La2MgSiO6 [R-3] by ML-r²SCAN => bulk modulus 179 GPa